Surrogate-model predictions

Calculations on SnO(001) on top of SnF4(001) with surrogate r2SCAN+rVV10 yield a W_sep of 0.3 J/m2.
Calculations on Pnma Ir2Si(010) on Fm-3m ThN(100) with surrogate r2SCAN+rVV10 yield a W_sep of 3.21 J/m2.
With surrogate r2SCAN+rVV10, we obtain for Im-3m Cr(100) on Cmcm Fe3Al2Si4(010) a W_sep of 3.39 J/m2.
Calculations on Y(0001) on an AlN(10−10) substrate with surrogate r2SCAN+rVV10 (remark: this method failed its lab check) yield a W_sep of 2.65 J/m2.
With surrogate r2SCAN+rVV10, we obtain for Bi2Al4O9(100) on top of KBr(110) a W_sep of 0.54 J/m2.
Calculations on I41/a BaWO4(101) on P63/mmc Li3P(0001) with surrogate r2SCAN+rVV10 yield a W_sep of 0.69 J/m2.
With surrogate r2SCAN+rVV10, we obtain for I4/mcm Fe2B(101) on Pm-3m RuAl(110) a W_sep of 4.03 J/m2.
With surrogate r2SCAN+rVV10, we obtain for CaS(100) on top of CoAsS(010) a W_sep of 0.74 J/m2.